At the ML model of the study of a defect (r²SCAN+rVV10, against HSE06's band edges) level, antisite Ca on the As sublattice in rhombohedral CaZnGaAs2 in R-3m (remark: further charges may be stable) shows a ΔHf of the defect at EF = E_VBM + Eg/2 in its most favorable growth limit of 2.78 eV.
At the ML-r2SCAN level, Nd2MgPdO6 in P21/c shows an ε∞ (r2SCAN) of 5.48.
At the ML-r²SCAN+rVV10 with HSE06 band edges level, the Al(111)–LiGaO2(010) interface shows an n-type Schottky barrier height of 0.85 eV.
At the ML-r2SCAN level, a cubic Ti2O3(100) slab in Im-3m shows a vacuum work function of 2.80 eV.
At the ML-r²SCAN with HSE06 band edges level, Cr on Mo's site in Cu2Al2Se3Mo in C2 (remark: further charges may be stable) shows a trap level Et − Ev (0/−1) of 0.94 eV.
According to ML-r²SCAN+D3, a-Te-S-Ge-As (29 at.% S, 16 at.% Ge and 11 at.% As, balance Te) (remark: a learned potential made the glass) has a predicted bandgap without tail states of 1.28 eV.
At the ML-r2SCAN level, the AlN(0001)–RuSb interface shows a γ_int of 2.25 J/m2.
At the ML-r²SCAN+rVV10 level, CuAgSb2TeS3 in I-4 shows a direction-averaged coefficient of linear thermal expansion (CLTE) at 300 K of 11.5 ppm/°C.
At the ML-r²SCAN+rVV10 with HSE06 band edges level, a Pb(100) contact to 1L SnS (remark: this method failed a lab check) shows an n-type Schottky barrier height of 0.83 eV.
At the ML-r2SCAN level, trigonal HfTi2Ge3B2O9N2 in P3 shows a predicted E_gap of 1.72 eV.
According to ML-r2SCAN, the c-BN(001)–AuSb2 interface has a γ_int of 4.92 J/m2.
According to ML-r²SCAN with HSE06 band edges, Zr on Sc's site in Sc3InS6 in R3 (remark: further charges may be stable) has a trap level Et − Ev (+1/0) of 2.28 eV.
At the ML-HSE06 level, Al at the Be position in monoclinic Cu2BeSiSeS3 in Cm (remark: further charges may be stable) shows a trap level Et − Ev (+1/0) of 2.18 eV.
According to ML-HSE06, Rh at the O position in rhombohedral CaZr4(AsO4)6 in R-3 (remark: further charges may be stable) has a trap level Et − Ev (0/−1) of 4.14 eV.
At the ML-HSE06 + spin-orbit coupling level, In0.375Al0.3125Ga0.3125P/InAs on GaAs(001) (remark: this method failed a lab check) shows a barrier height for holes going from the first layer to the second layer of -0.93 eV.
According to ML-r²SCAN+rVV10, a rhombohedral ScPb6Te8(01-12) slab in R-3 has a vacuum work function of 5.03 eV.
At the ML-r²SCAN, quasi-harmonic to first order level, orthorhombic Y3Sc3Te8 in Pmma shows an average linear CTE at 300 K (r2SCAN) of 12.9 ppm/°C.
At the ML-r2SCAN level, the ZnSe(001)–ZrPt3 interface shows a γ_int of 1.16 J/m2.
According to ML-r2SCAN, trigonal Zr2Ti4Al3Si3 in P-3m1 has a rigidity modulus of 81 GPa.
At the ML-r²SCAN+rVV10 with HSE06 band edges level, MgTe(10-10) covered by Pt(100) (remark: this method failed a lab check) shows an n-type Schottky barrier height of 1.87 eV.
According to ML-r2SCAN, amorphous Ti52Al36W12 oxide (remark: a learned potential made the glass) has a dielectric constant κ (static) of 17.5.
According to ML-r²SCAN+rVV10 with HSE06 band edges, P4/nmm Bi2OS2(001) on P-4m2 InGaAs2(001) [zincblende (100)], fit 2 has a barrier height for holes going from the film to the substrate of -1.21 eV.
According to ML-r2SCAN, triclinic BaSr2Si3Pt3O15 in P-1 has a predicted E_gap of 1.44 eV.
At the ML-r2SCAN level, PdTa on top of amorphous Al2O3 (remark: a learned potential made the glass) shows an unrelaxed interfacial separation energy per unit area of 1.78 J/m2.